Estimates, from a fitted model

For each compound: ML-estimated band-gap energy [electron volts]; ML-estimated enthalpy of formation [eV/atom]; ML-estimated characteristic Debye temperature [K]; ML-estimated high-frequency dielectric constant
Sr2Ga6H4O13, 4.5 -2.2 390 3.02
Ag13Si3MoS16 [P-43n], 1.9 -0.38 190 6.4
Sn0.83Ge0.17Se, 0.9 -0.41 190 15.6
BaCo2Se4, 0.56 -0.8 210 9.7
NbCu3Se0.03S3.97, 2.6 -0.71 290 5.6
Rb4BaBr6, 6.4 -2.2 140 2.57
Ag2SnCdS4, 1.8 -0.43 200 6.1
Cd2As3Cl, 1.5 -0.38 200 8.5
CsMgPbBr5, 3.5 -1.5 120 3.44
Lu0.8Dy0.2VO4 [I41/amd], 3.7 -3.1 410 3.98
Ba2FeNO2, 0.66 -1.9 290 6.2
Gd3.86Sc0.14S6, 2.4 -2.3 290 7.4
Rb2RePdCl8, 1.6 -1.3 150 3.42
NaHoHf3S8, 1.9 -1.9 250 6.5
KEuSbSe4, 1.0 -1.1 160 8.4
Bi0.02Sc1.98Se3, 1.4 -1.9 290 8.5
Ca0.6Cd2.4N2, 0.9 -0.09 320 8.7
RbGdGeTe4, 1.2 -0.9 140 7.7
Yb2W4SO14, 3.0 -2.6 320 4.18
ErCr2Fe4Se10, 0.24 -0.71 260 13.9
Cs6Mg9MnAs4S19, 2.5 -1.3 220 4.00
Cd12Si17(B4O29)2, 5.4 -2.6 530 2.92
Al3SiS8Ag3, 3.2 -0.9 270 5.1
Cu2CdSnTe3.95Se0.05, 0.74 -0.27 190 11.6